# Surrogate-model predictions for materials that may not exist

## C$_7$H$_7$ClCuNO$_2$ (Cm), (001) face
ML-r2SCAN+rVV10 results
ionization potential: 4.42 eV

## Tl2CoF4 (Pnma)
ML-r2SCAN+rVV10 results
shear modulus: 11.2 GPa

## Nb12Al10In3B6S19 (Pmmm)
ML-DFT-PBEsol results
energy of formation: -0.93 eV per atom

## monolayer α-In2Se3 (tetrahedral In down) on Y(0001)
ML-r2SCAN+rVV10 results
unrelaxed work of separation: 5.78 J/m²

## Ni$_3$S$_2$(10-11) [R32]/SrF$_2$(111) [Fm-3m] Schottky contact
ML-r2SCAN+rVV10 with HSE06 band edges results
remark: this method failed a lab check
electron barrier: 3.51 eV

## Lu2WFe3 (Cccm)
ML-DFT-PBEsol results
shear modulus: 54 GPa

## In in Ag at 800 K
ML-DFT-r2SCAN results
free energy of segregation to grain boundaries: -0.11 eV

## crystalline ScTiC$_2$/amorphous Al$_2$O$_3$ stack, with 7 O/nm² at the interface
ML-DFT-r2SCAN results
remark: a learned potential made the glass
unrelaxed work of separation: 2.27 J/m²

## AsS (arsenic monosulfide) (Pbcn), Sb-for-S substitution
ML-r2SCAN+rVV10 with HSE06 band edges results
remark: further charges may be stable
transition level above valence band (0/-1): 0.39 eV

## In$_{0.125}$Ga$_{0.875}$As$_{0.8125}$P$_{0.1875}$/Ga$_{0.4375}$Al$_{0.5625}$As, (110) orientation, at the in-plane lattice constant of GaAs
ML-HSE06 + spin-orbit coupling results
remark: this method failed a lab check
hole barrier from the first layer into the second: 0.28 eV

## Ti8C2N3 (C2/m), (201) surface
ML-DFT-r2SCAN results
surface energy: 2.36 J/m²

## SrC$_2$O$_5$ (C2/c)
ML-DFT-HSE06 results
static permittivity: 5.70

## Y$_3$PtGe$_2$ (Pnma), (001) face
ML-DFT-r2SCAN results
surface energy: 1.22 J/m²

## LaScO$_3$/Sr$_{0.5}$Ba$_{0.5}$HfO$_3$, (001) orientation, at the in-plane lattice constant of PrScO$_3$
an ML model of a dielectric-dependent hybrid + spin-orbit coupling results
remark: this method failed a lab check
hole barrier from the first layer into the second: 0.51 eV

## CoZn/amorphous HfO$_2$ stack
ML-DFT-r2SCAN results
remark: a learned potential made the glass
unrelaxed work of separation: 1.03 J/m²

## InP$_{0.8125}$As$_{0.1875}$/In$_{0.75}$Ga$_{0.25}$As$_{0.875}$Sb$_{0.125}$, (001) orientation, at the in-plane lattice constant of In$_{0.77}$Ga$_{0.23}$As
ML-HSE06 + spin-orbit coupling results
remark: this method failed a lab check
hole barrier from the first layer into the second: -0.45 eV

## Sc$_2$ZnS (Cmcm)
ML-r2SCAN+rVV10 results
plasma frequency: 3.38 eV

## C-terminated MoC(0001)/Ag(001) interface
ML-r2SCAN+rVV10 results
remark: this method failed a lab check
work of separation: 2.71 J/m²

## FeNb$_3$ (Cmcm), (110) face
ML-DFT-r2SCAN results
work function: 3.89 eV

## SrGaZn$_3$ (Pm-3m)
ML-DFT-r2SCAN results
estimated band gap: 0.00 eV

## ordered In$_{1.875}$Ga$_{0.125}$O$_3$ (R-3)
ML-r2SCAN, quasi-harmonic to first order results
mean linear thermal expansion at 300 K by r2SCAN: 6.7 10⁻⁶/K

## La$_2$Ti$_2$O$_7$ (lanthanum dititanate) (C2/m), (110) face, from the bulk band edges
ML-DFT-r2SCAN results
ionization potential: 6.56 eV

## SiC6N4H8F6 (Cmmm)
ML-r2SCAN+rVV10 results
mean electron mass: 2.73 electron masses

## largely disordered LuIr/amorphous HfO$_2$ stack
ML-DFT-r2SCAN results
remark: a learned potential made the glass
unrelaxed work of separation: 4.35 J/m²